Approximate values from a learned model for possibly hypothetical materials.

ML-r²SCAN run on Ti3B3Cu (Cmcm) finished: bulk modulus B = 202 GPa
ML-r2SCAN+rVV10 with HSE06 band edges run on Sb(0001) on LaAlO3(10−10) (rhombohedral perovskite structure) finished: n-type SBH = 2.2 eV